Estimates, from a fitted model

# ML-estimated shear modulus [gigapascals]; ML-estimated heat conductivity [W/(m K)]; ML-estimated Debye temperature [K]
Fe$_{0.95}$Ni$_{0.05}$ | 73 61 450
AsRhS | 91 14 430
GaPMo | 99 9 450
V$_4$AlGd | 51 11 330
IrFeZn | 74 19 320
Bi$_2$Zn | 15.3 13 140
CsPdF3 | 20.6 2.7 240
Zr$_{2.96}$Ni$_{0.04}$Ag | 45.6 12 260
AlTi$_3$SiN | 116 10 660
CoZn$_2$S$_2$ | 35.6 3.2 310
Fd$\bar{3}$m Ba$_{0.08}$Al$_{1.99}$Fe$_{0.18}$Co$_{0.1998}$Pb$_{0.5402}$O$_4$ | 49.5 2.8 450
Sr2BiTaO6 | 54 1.4 340
Co$_2$Ge$_3$O$_8$ | 72 5.6 540
Nb$_{4.97}$Ta$_{0.03}$GeSb$_2$ | 84 9 350
Fe$_3$Al$_2$Ge$_3$O$_{12}$ | 84 4.1 610
PdCr$_2$N | 88 10 420
Y$_{0.2}$Ti$_{0.8}$O$_{1.971}$ | 71 2.1 590
CaP2 | 33.0 2.9 400
P6/mmm CeO5 | 23.6 3.3 290
SmCa$_2$Sb$_2$PO$_{11}$ | 54 1.8 460
AgV$_{14}$Ge$_2$ | 80 9 470
Ga$_2$Rh$_2$LuN | 72 13 300
ZnFeHf$_2$Sb$_2$ | 63 8 290
Co$_3$La$_6$C$_2$I$_{10}$Cl$_6$ | 11.9 0.9 150